Estimates for ideal, clean interfaces

estimated r2SCAN+rVV10 gives a cubic CsF (100)/orthorhombic InPO4 (112) stack an ideal work of separation (W_sep) of 0.5 J m⁻².
estimated r2SCAN+rVV10 gives an orthorhombic TiGe2 (111)/orthorhombic CrB (111) stack an ideal work of separation (W_sep) of 2.7 J m⁻².
estimated r2SCAN+rVV10 predicts that a cubic Co2MnSi (110)/tetragonal MnAl (001) stack has an ideal work of separation (W_sep) of 4 J m⁻².
estimated r2SCAN+rVV10 gives a tetragonal VNi3 (001)/tetragonal HfH2 (101) stack an ideal work of separation (W_sep) of 3.6 J m⁻².